ML estimates for known or invented materials (not calculations).

ML-DFT (r2SCAN) run on YAu2SnS4 (P2/m) finished: intensity reflection coefficient at 650 nm = 28.9 %
ML-r2SCAN+rVV10 run on AlSbTe₄ (C2/m) finished: intensity reflection coefficient at 650 nm = 41.7 %
ML-DFT (r2SCAN) run on Ag₂NiY₈ (C2/m) finished: intensity reflection coefficient at 650 nm = 55.1 %
ML-DFT (r2SCAN) run on Ba2ZnGa4Ge3 (P-4m2) finished: intensity reflection coefficient at 650 nm = 58.6 %
ML-DFT (r2SCAN) run on InMg₂Pd₄Zn₃ (P4̄m2) finished: intensity reflection coefficient at 650 nm = 77.9 %
ML-DFT (r2SCAN) run on Al₅Cu₆Mg (Fddd) finished: intensity reflection coefficient at 650 nm = 70.7 %
ML-DFT (r2SCAN) run on PuSn₂ (I4₁/amd) finished: intensity reflection coefficient at 650 nm = 62.0 %
ML-DFT (r2SCAN) run on Al₂Au₉Cr₃PbRu₆ (R3) finished: intensity reflection coefficient at 650 nm = 60.7 %
ML-DFT (r2SCAN) run on Hf6Co5Au (Cmmm) finished: intensity reflection coefficient at 650 nm = 43.6 %
ML-DFT (r2SCAN) run on CaGaGeRh₃ (P6̄m2) finished: intensity reflection coefficient at 650 nm = 64.1 %
ML-DFT (r2SCAN) run on Mg3Ru2CuSn3 (P-62m) finished: intensity reflection coefficient at 650 nm = 47.1 %
ML-DFT (r2SCAN) run on Al₂Ni₅ (Cccm) finished: intensity reflection coefficient at 650 nm = 65.1 %
ML-DFT (r2SCAN) run on Ba₄Sr₃ (I4/mmm) finished: intensity reflection coefficient at 650 nm = 65.2 %
ML-DFT (r2SCAN) run on Co₂Pd₄Y (P4₂/mnm) finished: intensity reflection coefficient at 650 nm = 61.9 %
ML-DFT (r2SCAN) run on In₂SnZn₂ (P4/mbm) finished: intensity reflection coefficient at 650 nm = 89.8 %
ML-DFT (r2SCAN) run on Al₁₂Ga₆Ge (P4̄m2) finished: intensity reflection coefficient at 650 nm = 86.8 %